Estimates, from a fitted model

Columns: ML-estimated band gap [eV]; ML-estimated bulk modulus [GPa]; ML-estimated Young's modulus [GPa]; ML-estimated thermal conductivity [W/(cm K)]; ML-estimated shear modulus G [gigapascals]
Cu2Se4SnTl2 = 1.0 32.5 40.5 0.0063 15.8
Al2BaSe4 = 4.2 31.9 46.4 0.0141 18.7
P6_3 AlLa3S7Zn = 3.1 60 77 0.0108 29.2
Sr1.8Eu1.2Se4 = 1.3 52 58 0.0137 22.4
Pnn2 Cs2O6TeZr = 3.8 97 151 0.0250 61
CeOS2Sb = 1.0 68 75 0.0091 29.6
CdMg2Se3 = 3.2 51 43.2 0.0262 15.8
Te0.2S0.8 = 2.0 13.3 23.7 0.0154 9.1